Estimates, from a fitted model

# ML-estimated band gap [eV]; ML-estimated highest phonon frequency ω_max [cm⁻¹]; ML-estimated incompressibility [GPa]; ML-estimated thermal conductivity [W/(m K)]
Ba2Sb2S7 is 2.26 390 26.2 0.95
Cd0.95Hg0.05Te is 1.28 150 40.6 2.42
Cu2MnGe2O7 is 2.49 820 102 3.56
RhCu0.75Cr0.25Ca0.03O2 (R-3m) is 1.55 690 177 5.8
Zn1.3Hg2.7Te4 is 0.33 180 43.8 1.01
C2H7Ge3S is 3.78 2700 10.5 2.76
Zr2O0.02S0.98N2 is 2.93 620 168 11.2
Zn0.45Cd0.55Cu2SnS4 is 1.39 360 68 2.80